Approximate values from a learned model (not simulated directly)

| formula | space group | case | method | ΔE$_{f}$ [eV] |
|---|---|---|---|---|
| O4 Tm2 | C2/m | neutral vacancy on the O sublattice, under oxygen-rich conditions | ML-r²SCAN+U | 1.98 |